Estimated by a model fitted to DFT

Crystal, Method, Work of separation [J m-2]
InGaO3 (0001)/rhombohedral barium titanate (11-20) interface, ML-predicted r²SCAN+rVV10, 1.4
I4/mmm Bi2O2Se(112) on I4/m Ga2Te5(100), ML-predicted r²SCAN+rVV10, 0.4